* Sb4Te3 (space group #166): ML-r²SCAN+rVV10 mean linear thermal expansion at 300 K 14.7 ppm/K
* Ra3Mn2Sn4Sb2P4 (space group Pmmm): ML-r²SCAN+rVV10, quasi-harmonic to first order mean linear thermal expansion at 300 K by r2SCAN 15.4 10⁻⁶/K
* RbInCl2F2 (space group #123): ML-r²SCAN, quasi-harmonic to first order mean linear thermal expansion at 300 K by r2SCAN 29.0 10⁻⁶/K
* Mg2SnSiP4 (space group #2): ML-r²SCAN, quasi-harmonic to first order mean linear thermal expansion at 300 K by r2SCAN 4.5 10⁻⁶/K
* Y3Fe5SiGe4 (space group #8): ML-DFT-r2SCAN mean linear thermal expansion at 300 K 11.1 ppm/K
* C7H4O3Pb (space group #147): ML-r²SCAN, quasi-harmonic to first order mean linear thermal expansion at 300 K by r2SCAN 18.6 10⁻⁶/K
* Hf3Mn6Co7Ge13 (space group #22): ML-DFT-r2SCAN mean linear thermal expansion at 300 K 13.3 ppm/K
* Y2NiSn (space group #38): ML-r²SCAN, quasi-harmonic to first order mean linear thermal expansion at 300 K by r2SCAN 11.8 10⁻⁶/K